compound & symmetry & functional & result \\
\hline
orthorhombic AuFeNbTe & Pmmm, No. 47 & ML-DFT (r2SCAN) & ⟨ε$_{2}$^inter⟩ (800–2500 nm) 31 \\
tetragonal CaGaMgPt$_{2}$ & I$\bar{4}$m2, No. 119 & ML-DFT (r2SCAN) & unscreened intraband plasma energy 5.5 eV \\